# Surrogate-model predictions

an ML model of a dielectric-dependent hybrid with spin–orbit coupling gives the β-Ga2O3/β-(AlxGa1−x)2O3 (x = 0.125) heterojunction, coherently strained to (010)-oriented β-Al1.5In0.5O3 (remark: this method failed a lab check) a valence band offset ΔE_v (positive if lower in β-Al0.25Ga1.75O3) of -0.04 eV.